ML-r2SCAN predicts that tetragonal La4HfTaGe6Ir8 (#115) has a R(633 nm) of 45.1 %. ML-r2SCAN predicts that orthorhombic Cu2NbO4F (#28) has a Young modulus of 129 GPa. ML-r2SCAN gives hexagonal Ti6RuMn2 (#189) a spin polarisation P(EF) of -15 %. ML-r2SCAN shifted to the HSE06 gap gives orthorhombic VH4MgPO4 (#33) an absorption coefficient at 589 nm from direct transitions of 0.0 per μm. ML-r2SCAN gives orthorhombic Sc3Zn3Ga (#44) a Young modulus of 133 GPa. ML-r2SCAN with HSE06 band edges predicts that a N-on-O substitution in tetragonal Ba2SnO4 (#139) (at the chemical potential limit most favorable to the defect) (remark: further charges may be stable) has a ΔEf(q = +1) with the Fermi energy at the VBM of 1.38 eV. ML-r2SCAN+rVV10 gives tetragonal HfP2Se6 (#84) a vibrational free energy at 1000 K of -405 meV/atom. ML-r2SCAN+rVV10 shifted to the HSE06 gap gives Cs2NaBr3 (P-3m1) an estimated onset–gap separation (E_onset − E_gap) of 0.074 eV.